crystal & theory & remark & work of separation [J/m²] \\
\hline
Hf(0001) deposited on zinc blende-type BAs(110) & ML-r²SCAN+rVV10 & this method failed a lab check & 3.27 \\